compound, symmetry, functional, cohesive energy E_c including the spin-orbit interaction [eV per atom]
BiGe₂Te₄, No. 12, ML-r2SCAN+rVV10, 2.71
La₆Se₂Sn₃Te, No. 12, ML-r2SCAN+rVV10, 5.04
Pd₂Sr₂Zn, No. 57, ML-r2SCAN+rVV10, 3.44
O₉Sr₄Ta₂, No. 176, ML-r2SCAN meta-GGA, 6.43
SrIrIn, P4/nmm, ML-r2SCAN meta-GGA, 3.84
CoIr₅Ti₆, No. 65, ML-r2SCAN meta-GGA, 6.25
BrC₂ClSY₄, No. 186, ML-r2SCAN meta-GGA, 5.70
In₅Ir₂Sn₂Sr₆, No. 55, ML-r2SCAN meta-GGA, 3.32
Au₂Ca₄Rh, No. 166, ML-r2SCAN meta-GGA, 3.56
AuRh₆Te, No. 225, ML-r2SCAN meta-GGA, 4.58
SrIrInTi, P2/c, ML-r2SCAN meta-GGA, 4.36
TlY3F10, Fm-3m, ML-r2SCAN meta-GGA, 5.74
Ga₆Mn, No. 63, ML-r2SCAN meta-GGA, 2.89
BiIn₂Pd₈, No. 12, ML-r2SCAN meta-GGA, 3.94
GaLu₄S₃, No. 65, ML-r2SCAN+rVV10, 5.49
InNi₃S₂Te, No. 166, ML-r2SCAN meta-GGA, 3.78